Estimates for ideal, clean interfaces

At the ML-predicted r2SCAN+rVV10 level, Pca2$_{1}$ HfO$_{2}$(100) grown on P2/c InTaO$_{4}$(010) shows a work of separation of 2.7 J/m². At the ML-predicted r2SCAN+rVV10 level, C2/m NbTe$_{2}$(20$\bar{1}$) grown on Fm$\bar{3}$m Cu(100) shows a work of separation of 1.3 J/m². At the ML-predicted r2SCAN+rVV10 level, I$\bar{4}$2m Cu$_{2}$CdSnTe$_{4}$(001) grown on P4/nmm CaHI(001) shows a work of separation of 0.2 J/m². At the ML-predicted r2SCAN+rVV10 level, I4/mmm WSi$_{2}$(110) grown on Pbcm CaNb$_{2}$O$_{4}$(010) (remark: this method failed a lab check: work of separation) shows a work of separation of 1.4 J/m². At the ML-predicted r2SCAN+rVV10 level, P42/n Zr3Si(100) on Pm-3m TbZn(100) shows a work of separation of 3 J/m². At the ML-predicted r2SCAN+rVV10 level, P6$_{3}$/mmc Zr(0001) grown on P$\bar{6}$m2 GaSe(0001) (remark: this method failed a lab check: work of separation) shows a work of separation of 1.3 J/m². According to ML-predicted r2SCAN+rVV10, P63/mmc CrSb(10-10) on I-42d MgGeP2(110) (remark: this method failed a lab check: work of separation) has a work of separation of 1.6 J/m². According to ML-predicted r2SCAN+rVV10, Pnma YScO$_{3}$(001) grown on R$\bar{3}$m TlBiS$_{2}$(10$\bar{1}$4) has a work of separation of 1 J/m². According to ML-predicted r2SCAN+rVV10, Pm$\bar{3}$m RbAu(110) grown on Fd$\bar{3}$m ZnCr$_{2}$O$_{4}$(100) has a work of separation of 1.4 J/m². According to ML-predicted r2SCAN+rVV10, Pm$\bar{3}$m YZn(111) grown on Fm$\bar{3}$m Rh(100) has a work of separation of 4.4 J/m². At the ML-predicted r2SCAN+rVV10 level, Immm CsS(010) grown on C2/m ZnV$_{2}$O$_{6}$(10$\bar{1}$) shows a work of separation of 0.5 J/m². According to ML-predicted r2SCAN+rVV10, P6/mmm YB$_{2}$(11$\bar{2}$0) grown on I$\bar{4}$ ZnIn$_{2}$Se$_{4}$(100) (remark: this method failed a lab check: work of separation) has a work of separation of 1.4 J/m². According to ML-predicted r2SCAN+rVV10, Cmcm ZrSi(001) grown on I4/mmm Rb$_{2}$HgO$_{2}$(110) (remark: this method failed a lab check: work of separation) has a work of separation of 1.5 J/m². At the ML-predicted r2SCAN+rVV10 level, Im-3m Ta(110) on P42/mnm ZnF2(100) (remark: this method failed a lab check: work of separation) shows a work of separation of 2.7 J/m². According to ML-predicted r2SCAN+rVV10, P-3m1 Mg3Nb6O11(11-20) on P2/c InTaO4(110) has a work of separation of 2.1 J/m². According to ML-predicted r2SCAN+rVV10, P6$_{3}$/mmc Cd(10$\bar{1}$1) grown on Fm$\bar{3}$m PbS(110) (remark: this method failed a lab check: work of separation) has a work of separation of 0.7 J/m². At the ML-predicted r2SCAN+rVV10 level, R$\bar{3}$m Bi$_{4}$Se$_{3}$(0001) grown on Fm$\bar{3}$m Cs$_{2}$GeF$_{6}$(111) (remark: this method failed a lab check: work of separation) shows a work of separation of 0.2 J/m². According to ML-predicted r2SCAN+rVV10, P4/nmm HfSiS(001) grown on F$\bar{4}$3m CuI(110) (remark: this method failed a lab check: work of separation) has a work of separation of 0.3 J/m². According to ML-predicted r2SCAN+rVV10, Fm$\bar{3}$m HoTe(100) grown on R$\bar{3}$m Bi$_{3}$Se$_{4}$(0001) has a work of separation of 0.7 J/m². According to ML-predicted r2SCAN+rVV10, Pm$\bar{3}$m YAg(100) grown on Pnma SrRuO$_{3}$(010) has a work of separation of 5.4 J/m². At the ML-predicted r2SCAN+rVV10 level, P6/mmm ZrB2(10-11) on P6/mmm TaB2(10-11) shows a work of separation of 2.9 J/m². According to ML-predicted r2SCAN+rVV10, Fm-3m Ir2P(110) on R-3m CaGa2As2(11-20) (remark: this method failed a lab check: work of separation) has a work of separation of 2.4 J/m². At the ML-predicted r2SCAN+rVV10 level, Ti-terminated Ti$_{2}$GaC(0001) covered by Sc(0001) (remark: this method has passed no lab check, and failed one on pairs that react) shows a work of separation of 3.2 J/m². According to ML-predicted r2SCAN+rVV10, Pnma Cr3C2(001) on P42/mnm TiO2(101) (remark: this method failed a lab check: work of separation) has a work of separation of 2.5 J/m².